Learned estimates of DFT results for materials that may not exist (not calculations):

crystal & space group & method & result \\
\hline
RbNdAs2O7 & P4/mmm & ML-HSE06 & electronic permittivity 2.86 \\
SrGa2O4 & P1 & ML-r2SCAN & electronic permittivity 3.13 \\
Mg4Sn3Pb3O16 & P1 & ML-r2SCAN & electronic permittivity 4.44 \\
CaSiS3 & C2/c & ML-r2SCAN and r2SCAN+rVV10 & electronic permittivity 4.58 \\
NaSr4SiS4 & Ccce & ML-r2SCAN and r2SCAN+rVV10 & electronic permittivity 5.01 \\
NaBiO3 & R-3 & ML-r2SCANh & electronic permittivity 3.70 \\
CdFePa2O8 & I-4 & ML-r2SCAN & electronic permittivity by r2SCAN 6.89 \\
TbScO3 & Pnma & ML-r2SCAN & electronic permittivity 4.37 \\
ordered Ti0.875Zr0.125O2 & P1 & ML-HSE06 & electronic permittivity 5.69 \\
Ba2Al2O5 & C2/c & ML-HSE06 & electronic permittivity 2.97 \\
KRbCr2O7 & P-1 & ML-r2SCAN & electronic permittivity by r2SCAN 2.76 \\
Ba12Ra8O15F10 & P-1 & ML-r2SCAN & electronic permittivity by r2SCAN 3.31 \\
InSn2ON3 & R-3m & ML-r2SCAN & electronic permittivity by r2SCAN 6.74 \\
Mg2SiO4 & Cmc21 & ML-r2SCAN0 & electronic permittivity 2.90 \\
CsGe & P1 & ML-HSE06 & electronic permittivity 6.24 \\
K2ZnNiO4 & P2/c & ML-HSE06 & electronic permittivity 4.80 \\
Te2PbSO2 & Amm2 & ML-r2SCAN & electronic permittivity 10.4 \\
SbH12N3O16 & R3 & ML-r2SCAN & electronic permittivity 2.37 \\
Ti3GeO8 & I-42m & ML-r2SCAN & electronic permittivity 5.84 \\
NiV2O4 & I41/a & ML-HSE06 & electronic permittivity 5.05 \\
NaNiF5 & P212121 & ML-HSE06 & electronic permittivity 2.55 \\
K3Bi3Ti4Y2O18 & P2 & ML-HSE06, on the structure from r2SCAN & electronic permittivity 4.55 \\
SrTiOsO6 & C2 & ML-r2SCAN & electronic permittivity by r2SCAN 5.53 \\
Li2ZrN2 & P-3m1 & ML-HSE06 & electronic permittivity 6.36 \\
LiIn3O6 & P1 & ML-r2SCAN+U and HSE06 & electronic permittivity 4.05 \\
Sr2NiSi2O7 & P-421m & ML-HSE06 & electronic permittivity 2.78 \\
K2Mn2Si3O9 & Pc & ML-HSE06 & electronic permittivity 2.51 \\
Cd2HgBSbTe7 & P-1 & ML-r2SCAN & electronic permittivity by r2SCAN 11.3 \\
Dy2(SeO3)3 & P21/c & ML-HSE06 & electronic permittivity 3.28 \\
In3AsTeS2 & Cm & ML-r2SCAN and r2SCAN+rVV10 & electronic permittivity 7.78 \\
KInSn5TeS6 & P63/mmc & ML-r2SCAN & electronic permittivity by r2SCAN 9.2 \\
ZnInGaAsPS & Cm & ML-r2SCAN & electronic permittivity by r2SCAN 8.6 \\